| Formula | Space group | Case | Functional | Remark | Result |
|---|---|---|---|---|---|
| Cmcm ZrSi2(021) on I-42d CuAlS2(101) | - | - | ML-r²SCAN+rVV10 with HSE06 band edges | this method failed a lab check | hole barrier 1.49 eV |
| trigonal Ti3Al2Pd4PtAu26 | No. 164 | - | ML-r2SCAN | - | sunlight absorbed by an opaque piece 35.1 % |
| tetragonal Ag4TeO5 | No. 87 | - | ML-r2SCAN | - | mean sound speed 2.21 km/s |
| monoclinic HfF4 (hafnium fluoride) | No. 14 | - | ML-r2SCAN | - | zero point energy 56.4 meV/atom |
| RbZn(HSeO3)2I | P2/c | - | ML-r²SCAN shifted to the HSE06 gap | - | onset of direct absorption at 10 per μm 5.40 eV |
| Ba2P2Se6 | P21/c | Cl on Se's site, in the growth that favours it most | ML-r²SCAN+rVV10 with HSE06 band edges | further charges may be stable | formation energy with Fermi level at valence band top (charge 0) 1.41 eV |
| tetragonal Ag7SnPd16 | No. 139 | - | ML-r2SCAN | - | least unscreened plasma energy over polarisations 4.28 eV |
| cubic Li4Fe3Sn3O12Cl | No. 218 | - | ML-r2SCAN | - | elastic constant (C12) 59 GPa |